# Properties predicted by machine learning for possibly hypothetical materials

When Ni10Si9H4O26 (Pm) is calculated with ML-r²SCAN, the E_form is -2.03 eV atom⁻¹.

We ran ML-r²SCAN on PtGeP (P21/c) and found that its predicted energy gap is 0.22 eV.